Task: estimate the ML-r²SCAN with HSE06 band edges result for interstitial H in YOF in R-3m (in the growth that favours it most) (remark: further charges may be stable).
Answer: formation energy at the VBM for charge state -1 5.96 eV